Estimates, from a fitted model

For each compound: ML-estimated band-gap energy [eV]; ML-estimated Debye temperature θ_D [kelvin]
gallium sulfide (Ga<sub>5</sub>S<sub>6</sub>) = 2.71 273
Zr0.28Ta1.72N3.03O0.12 = 1.64 487
YbSr<sub>2</sub>SbSe<sub>5</sub> = 1.28 205
barium niobium aluminum oxide (BaNbAlO<sub>5</sub>) = 3.75 441
Ba<sub>2</sub>SnSe<sub>2</sub>S<sub>2</sub> = 2.25 185
Eu<sub>4</sub>Tl<sub>3</sub>Br<sub>10</sub>I = 2.62 128
Y2Se3 = 2.22 246
Cu3Sb6Se10I = 0.98 181
cerium hafnium oxide (CeHfO<sub>3</sub>) [Pnma] = 1.48 388
lutetium holmium vanadium oxide (Lu<sub>0.3</sub>Ho<sub>0.7</sub>VO<sub>4</sub>) = 3.68 413
cesium cadmium gallium selenide (CsCd<sub>4</sub>Ga<sub>5</sub>Se<sub>12</sub>) = 2.28 193
cesium aluminum oxide (CsAlO<sub>3</sub>) = 4.86 279
chromium manganese sulfide (Cr<sub>0.33</sub>Mn<sub>0.67</sub>S) = 1.46 318
ordered KLi<sub>8</sub>BH<sub>4</sub>O = 3.49 523
BaCdGeSe4 = 2.55 186
CaIrSe4 = 1.04 212
K<sub>2</sub>Zr(AlO<sub>3</sub>)<sub>2</sub> = 5.69 518
TmKTe2 = 2.43 186
GaAsO<sub>3</sub> = 4.23 339
Cu<sub>3</sub>Sb<sub>0.7</sub>Y<sub>0.3</sub>Se<sub>4</sub> = 0.58 227
IrMn<sub>5</sub>O<sub>24</sub>S<sub>6</sub> = 3.89 411
Ag2SO3.96Bi0.04 = 3.66 203
cadmium barium selenide (Cd<sub>0.75</sub>Ba<sub>0.25</sub>Se) = 2.08 183
HoCr3B3.96La0.04O12 = 3.50 652
zinc antimonide (ZnSb<sub>3</sub>) = 0.49 213
H<sub>4</sub>Hg<sub>3</sub>Si<sub>4</sub>Cl<sub>4</sub>O<sub>4</sub> = 4.67 169
RbSb(TeO4)2 = 3.03 308
CsZn0.27W1.73O6 = 3.48 265
PrMnAsSe<sub>0.95</sub>Te<sub>0.05</sub> = 0.82 238
terbium iron oxide (Tb<sub>10</sub>Fe<sub>8</sub>O<sub>27</sub>) = 2.08 471
gallium lead sulfide (Ga<sub>4</sub>Pb<sub>7</sub>S<sub>13</sub>) = 1.86 192
Sr<sub>0.08</sub>Ba<sub>4.92</sub>Cu<sub>6.33</sub>S<sub>7</sub>O<sub>4</sub> [Imma] = 1.20 264